Estimates for ideal, clean interfaces

{"formula": "Fd-3m MgAl2O4(100) with a P6_3/mmc Be(0001) overlayer", "xc": "ML-estimated r²SCAN+rVV10", "remark": "this method failed a lab check: work of separation", "work of separation [J/m²]": 1.45}